Surrogate-model predictions

ZrTe$_5$(010) on TaN(10$\bar{1}$0) (P$\bar{6}$2m) / ML-estimated r2SCAN+rVV10 / work of separation per unit area 1.4 J/m^2
Cu$_3$Al(021) on CaSe(100) / ML-estimated r2SCAN+rVV10 (remark: this method failed a lab check: work of separation) / work of separation per unit area 1.09 J/m^2
WSi$_2$(001) on Ir(111) / ML-estimated r2SCAN+rVV10 / work of separation per unit area 4.89 J/m^2
WC(10$\bar{1}$1) on Si(100) / ML-estimated r2SCAN+rVV10 (remark: this method failed a lab check: work of separation) / work of separation per unit area 3.53 J/m^2
Im-3m Mo(110) on Cmc21 MoP2(021) / ML-estimated r2SCAN+rVV10 / work of separation per unit area 3.73 J/m^2
Pnma LaFeO3(100) on R-3m RbSmO2(10-14) / ML-estimated r2SCAN+rVV10 / work of separation per unit area 0.95 J/m^2
CoAl(110) on an YF$_3$(111) (β-YF3 structure) substrate / ML-estimated r2SCAN+rVV10 (remark: this method failed a lab check: a work of adhesion's change between two substrates) / interface separation energy 0.68 J/m^2
I4/m Ti5Se4(100) on F-43m AlAs(110) / ML-estimated r2SCAN+rVV10 (remark: this method failed a lab check: work of separation) / work of separation per unit area 0.39 J/m^2